# Approximate values from a learned model (not first-principles results)

With ML-DFT (r2SCAN), we obtain for a-Nb–Hf–C (73 at.% Nb, 16 at.% Hf and 11 at.% C) (remark: a learned potential made the glass) a volumetric mass density of 9.1 g cm⁻³.
With ML-r²SCAN+rVV10, we obtain for melt-quenched amorphous lanthanum titanium aluminum yttrium oxide (Ti/(La+Ti+Al+Y) = 0.27, Al/(La+Ti+Al+Y) = 0.26, Y/(La+Ti+Al+Y) = 0.07) (remark: a learned potential made the glass) a volumetric mass density of 5.0 g cm⁻³.
Calculations on amorphous Ge44Si30S26 with ML-r²SCAN+rVV10 (remark: a learned potential made the glass) yield a volumetric mass density of 3.6 g cm⁻³.
With ML-r²SCAN+rVV10, we obtain for melt-quenched amorphous zirconium titanium lead oxide (Ti/(Zr+Ti+Pb) = 0.28, Pb/(Zr+Ti+Pb) = 0.27) (remark: a learned potential made the glass) a volumetric mass density of 5.9 g cm⁻³.
With ML-r²SCAN+rVV10, we obtain for melt-quenched amorphous AlLaON (27.9 at.% Al, 16.4 at.% La, 34.6 at.% O and 21.2 at.% N) (remark: a learned potential made the glass) a volumetric mass density of 4.6 g cm⁻³.
With ML-r²SCAN+rVV10, we obtain for amorphous Ge57Al19K13Ti11 oxide (remark: a learned potential made the glass) a volumetric mass density of 3.5 g cm⁻³.
Calculations on a-Ti–Al–Zr (85 at.% Ti, 10 at.% Al and 5 at.% Zr) with ML-DFT (r2SCAN) (remark: a learned potential made the glass) yield a volumetric mass density of 4.6 g cm⁻³.
With ML-r²SCAN+rVV10, we obtain for melt-quenched amorphous SiBON (31.3 at.% Si, 6 at.% B, 45.2 at.% O and 17.6 at.% N) (remark: a learned potential made the glass) a volumetric mass density of 2.4 g cm⁻³.